# ML estimates for known or invented materials (not first-principles results)

1. (010)-oriented BaAu2GeS4 surface (space group I222): ML-r2SCAN+rVV10 IP 5.92 eV
2. (103)-oriented Ag3IrSi3 surface (space group Pnma): ML-r²SCAN WF 4.55 eV
3. a-Ga9Sb44Te47: ML-r2SCAN+rVV10 (remark: a learned potential made the glass) mass density 5.82 g/cm3
4. a-Al0.44Si0.39Ta0.13Y0.04O1.327N0.332: ML-r²SCAN (remark: a learned potential made the glass) energy of formation -2.61 eV/atom
5. MgSc2HfSe6 (space group C2), neutral Se vacancy defect (Vac_Se), Se-rich regime: ML-r²SCAN E_f 3.93 eV
6. TlVO(SO4)2 (space group P212121), F substitutional on O (F_O), growth conditions giving the lowest defect formation energy: ML-r2SCAN with HSE06 band edges (remark: further charges may be stable) ΔHf (EF = E_VBM + Eg/2) -0.17 eV
7. Zr2TiSe2S4 (space group Imm2): ML-r2SCAN+rVV10 αV/3 at room temperature 13.6 ×10⁻⁶ K⁻¹
8. P-doped Co at 650 K: ML-r²SCAN ΔG_seg (bulk → GB) -0.86 eV